Estimates, from a fitted model

Slide 4: NdFeO2Se at a glance
ML-estimated dielectric constant: 17.3

Slide 4: K3Tb8C3Se6N7 at a glance
ML-estimated dielectric constant: 13.5